Surrogate-model predictions

[estimated HSE06 hybrid DFT] α-Al2O3 (space group R-3c), Zn on Al's site next to interstitial Na (remark: shallow levels aren't counted): trap depth Ec − Et (+/0) = 7.5 eV
[ML-predicted HSE06 hybrid DFT] polar orthorhombic hafnium(IV) oxide (space group #29), (La_Hf–Hf_O) defect complex: binding energy Eb (> 0 is attractive) for Hf_O^- + La_Hf^- ⇌ (Hf_O–La_Hf)^2- = 0.38 eV
[ML-HSE06 hybrid DFT] h-BN (space group P63/mmc), interstitial Cu next to interstitial H (remark: shallow levels aren't counted): trap level Et − Ev (+/0) = 2.06 eV
[surrogate HSE06 hybrid DFT] 2H-tungsten(IV) sulfide, (S_i–Fe_i) defect complex: binding energy Eb (> 0 is attractive) for neutral pair from neutral constituents = 0.91 eV
[surrogate HSE06 hybrid DFT] MgO (space group Fm-3m), Al on Mg's site next to Se on O's site (remark: shallow levels aren't counted): trap level Et − Ev (2+/+) = 0.56 eV
[estimated HSE06 hybrid DFT] HfZrO4 (hafnium zirconate) (space group #7), (La_Hf–Ge_Hf) defect complex, an ordered alloy (remark: shallow levels aren't counted): trap level Et − Ev (-/3-) = 4.45 eV
[ML-r2SCAN meta-GGA] GaSb (space group F-43m), Be migration by the interstitial mechanism, zinc-blende, charge 0: migration barrier = 0.71 eV
[ML-estimated HSE06 hybrid DFT] BeO (space group P63mc), W migration by the interstitial mechanism, wurtzite, charge +1: migration barrier = 1.73 eV
[surrogate HSE06 hybrid DFT] 3C-SiC (space group F-43m), Be on C's site next to Mg on C's site: binding energy Eb (> 0 is attractive) for neutral pair from neutral constituents = 2.29 eV
[ML-predicted r2SCAN meta-GGA] HfSiO4 (hafnium(IV) silicate) (space group #141), vanadium interstitial migration, zircon-type, neutral charge state: migration barrier = 0.79 eV
[ML-predicted HSE06 hybrid DFT] germanium-I, (Na_i–Bi_Ge) defect complex (remark: shallow levels aren't counted): trap level Et − Ev (2+/0) = 0.58 eV
[estimated HSE06 hybrid DFT] w-aluminium nitride, (V_N–Mo_Al) defect complex: binding energy Eb (> 0 is attractive) for neutral pair from neutral constituents = 2.58 eV
[ML-HSE06 hybrid DFT] rutile SnO2 (space group P42/mnm), La on Sn's site next to interstitial H (remark: shallow levels aren't counted): trap level Et − Ev (2+/+) = 0.1 eV
[surrogate HSE06 hybrid DFT] zircon (ZrSiO4), (V_Si–Ge_Si) defect complex: binding energy Eb (> 0 is attractive) for Ge_Si^0 + V_Si^- ⇌ (Ge_Si–V_Si)^- = 0.06 eV
[estimated HSE06 hybrid DFT] wurtzite GaN (space group P63mc), Sb on Ga's site next to interstitial Cl: binding energy Eb (> 0 is attractive) for Fermi level in the middle of the gap = -0.72 eV
[ML-predicted HSE06 hybrid DFT] alpha-quartz silicon(IV) oxide, (N_i–As_O) defect complex (remark: shallow levels aren't counted): trap level Et − Ev (-/2-) = 5.68 eV
[surrogate HSE06 hybrid DFT] Cu2O (red copper oxide) (space group #224), titanium interstitial migration, cuprite, 2+ charge state: migration barrier = 0.48 eV
[surrogate HSE06 hybrid DFT] anatase titanium(IV) oxide, (Be_i–Sr_Ti) defect complex: binding energy Eb (> 0 is attractive) for Sr_Ti^2- + Be_i^2+ ⇌ (Sr_Ti–Be_i)^0 = 0.4 eV
[ML-HSE06 hybrid DFT] c-elemental silicon, (Cl_i–Bi_Si) defect complex: binding energy Eb (> 0 is attractive) for Fermi level at the conduction band minimum = 0.58 eV
[surrogate HSE06 hybrid DFT] monoclinic ZrO2 (space group P21/c), In on Zr's site next to Li on Zr's site: binding energy Eb (> 0 is attractive) for In_Zr^- + Li_Zr^+ ⇌ (In_Zr–Li_Zr)^0 = 0.86 eV
[surrogate HSE06 hybrid DFT] CuAu-I ordered GaInAs2, (F_i–V_In) defect complex, an ordered alloy: binding energy Eb (> 0 is attractive) for neutral pair from neutral constituents = 1.57 eV
[surrogate r2SCAN meta-GGA] TaN (tantalum(III) nitride) (space group #187), copper–vacancy pair moving on the nitrogen sublattice, WC-type: migration barrier = 4.73 eV
[ML-predicted r2SCAN meta-GGA] ZnTe (zinc telluride) (space group #216), titanium interstitial migration, zinc-blende, 4+ charge state: migration barrier = 1.42 eV
[ML-predicted HSE06 hybrid DFT] cubic boron monoarsenide, (Cu_i–Ta_B) defect complex (remark: shallow levels aren't counted): trap level Et − Ev (0/-) = 1.82 eV
[ML-estimated HSE06 hybrid DFT] SnO (space group P4/nmm), Cr migration by the interstitial mechanism, tetragonal, charge +2: migration barrier = 0.79 eV
[ML-estimated HSE06 hybrid DFT] zinc-blende indium monophosphide, (Mn_i–K_i) defect complex: binding energy Eb (> 0 is attractive) for Fermi level in the middle of the gap = -0.07 eV
[ML-estimated HSE06 hybrid DFT] LaAlO3 (lanthanum aluminium oxide) (space group #167), nitrogen interstitial migration, rhombohedral, 3+ charge state: migration barrier = 1.21 eV
[ML-HSE06 hybrid DFT] InGaZnO4 (space group P2/m), Nb on In's site next to W on Ga's site, an ordered alloy: binding energy Eb (> 0 is attractive) for Nb_In^2+ + W_Ga^+ ⇌ (Nb_In–W_Ga)^3+ = -0.43 eV
[surrogate HSE06 hybrid DFT] fluorite calcium difluoride, (Nb_Ca–In_Ca) defect complex (remark: shallow levels aren't counted): trap level Et − Ev (0/-) = 7.74 eV
[ML-HSE06 hybrid DFT] 2H-moly disulfide, (W_Mo–Al_Mo) defect complex: binding energy Eb (> 0 is attractive) for Al_Mo^3- + W_Mo^0 ⇌ (Al_Mo–W_Mo)^3- = -0.17 eV
[ML-HSE06 hybrid DFT] cubic Y2O3 (space group Ia-3), Al on Y's site next to Cu on Y's site (remark: shallow levels aren't counted): trap level Et − Ev (-/2-) = 2.69 eV
[ML-HSE06 hybrid DFT] beta-trisilicon tetranitride, (Ta_Si–Mg_Si) defect complex: binding energy Eb (> 0 is attractive) for Fermi level at the conduction band minimum = -1.23 eV